crystal	functional	remark	electron barrier [eV]
Td-WTe$_{2}$/ML SnO contact	ML-r²SCAN+rVV10 with HSE06 band edges	this method failed a lab check	2.5